According to ML-r²SCAN, glassy GeSbSe (atomic ratio Ge:Sb:Se = 19:28:53) (remark: a learned potential made the glass) has a static dielectric constant ε_0 of 22.
According to ML-r²SCAN, amorphous Hf46Si34La20 oxide (remark: a learned potential made the glass) has a static dielectric constant ε_0 of 14.